Surrogate-model predictions

crystal; method; remark; work of separation [J/m²]
HfC(100) [Fm-3m] deposited on RbPrSe2(10-11) [R-3m]; ML-predicted r2SCAN+rVV10; this method failed a lab check: work of separation; 0.4
Sr(10-10) [P63/mmc] deposited on RbAgO(110) [I4/mmm]; ML-predicted r2SCAN+rVV10; this method failed a lab check: work of separation; 0.7